# Surrogate-model predictions for known or invented materials (not simulated directly)

When orthorhombic VMnCaO₄(010) surface (space group Cmcm) is calculated with ML-r2SCAN+U, the IP is 5.50 eV.
When rhombohedral Fe₇O₉F₃ (space group R3) is calculated with ML-r2SCAN+U, the effective mass of holes is 2.86 m_0.
We ran ML-HSE06 + spin-orbit coupling on the InP–In₀.₄₃₇₅Al₀.₅₆₂₅As₀.₂₅Sb₀.₇₅ heterointerface on a (001) In₀.₅Al₀.₅As substrate (remark: this method failed a lab check) and found that its VBO (InP relative to In₀.₄₃₇₅Al₀.₅₆₂₅As₀.₂₅Sb₀.₇₅) is -1.02 eV.
When orthorhombic Hf₃LuSb₆As (space group Cmcm) is calculated with ML-HSE, the estimated Eg is 0.00 eV.
We ran an ML model of the study of adsorption in HSE06+D4 (starting from r2SCAN's structures) on tetragonal Ge₃Si(102) surface (space group I4̄2d) and found that its E_ads(O) from HSE06+D4 is -0.40 eV.
We ran an ML model of the study of a defect (r2SCAN, against HSE06's band edges) on Pd on Ga's site in InGa3N4 (space group Cm) (remark: further charges may be stable) and found that its defect formation energy at mid-gap under the most favorable growth conditions is 5.63 eV.
When the AlAs₁₋ₓSbₓ (x = 0.1875)–In₀.₀₆₂₅Al₀.₁₈₇₅Ga₀.₇₅As heterointerface on a (110) GaAs substrate is calculated with ML-HSE06 + spin-orbit coupling (remark: this method failed a lab check), the VBO (AlAs₀.₈₁₂₅Sb₀.₁₈₇₅ relative to In₀.₀₆₂₅Al₀.₁₈₇₅Ga₀.₇₅As) is -0.10 eV.
We ran ML-r²SCAN on triclinic Mg₉Si₂Sb₆P₂(001) surface (space group P1̄) and found that its γ_surf is 0.47 J m⁻².